Rough figures, taken from calculations and perturbed at random

formula & symmetry & case & theory & remark & result \\
\hline
ordered Hf$_{0.5}$Zr$_{0.5}$O$_2$ & Pc & substitutional nitrogen on the oxygen site paired with substitutional gallium on the hafnium site, ordered alloy structure & approximate HSE & Ga_Hf–N_O(-4) can rearrange into a lower defect; some electrons of Ga_Hf–N_O(-4) may be the host's own; the host may rearrange around Ga_Hf–N_O(-4); some electrons of Ga_Hf(-3) may be the host's own; the host may rearrange around Ga_Hf(-3) & binding energy (positive if they attract) (Ga_Hf(-3) + N_O(-1) → Ga_Hf–N_O(-4)) -0.51 eV \\
baddeleyite-type HfO$_2$ & - & vacant oxygen site paired with substitutional strontium on the hafnium site & approximate HSE & - & binding energy (positive if they attract) (Sr_Hf(-2) + v_O(+1) → Sr_Hf–v_O(-1)) 1.47 eV \\
4H-SiC & - & hydrogen interstitial paired with substitutional titanium on the silicon site & approximate HSE & - & binding energy (positive if they attract) (Fermi level at the conduction band's bottom) 1 eV \\
beta-Ga$_2$O$_3$ & - & substitutional zinc on the gallium site paired with substitutional indium on the gallium site & approximate HSE & - & binding energy (positive if they attract) (In_Ga(0) + Zn_Ga(0) → In_Ga–Zn_Ga(0)) -0.3 eV \\